Every entry in this file is a machine-learned estimate of what the listed functional would return, not a calculated or measured result. Some random noise has been added.

What does ML-hybrid DFT (HSE06) give for the binding energy of the added interstitial of an interstitial Nb atom bound to the In2V cluster in α-germanium (remark: all defects neutral)? 1.8 eV.
Using ML-hybrid DFT (HSE06), we find that the binding energy of the complex (neutral defects, energy cost of separating the pair) for platinum incorporated on the germanium sublattice paired with barium incorporated on the germanium sublattice (Pt_Ge–Ba_Ge) in zincblende SiGe (alloy with ordered site occupancy) is 0.8 eV.
Checked the ML-hybrid DFT (HSE06) sequential binding energy (energy with which the preformed neutral cluster holds one further neutral interstitial) for diamond-cubic Ge containing Ti at an interstitial site attached to the dopant-decorated vacancy S3V and got 2.4 eV.
Result for the Li-Na pair (Li_{Si}–Na_{i}) in Si-I, ML-hybrid DFT (HSE06) level, binding energy Eb (neutral defects, energy cost of separating the pair): about 1.76 eV.
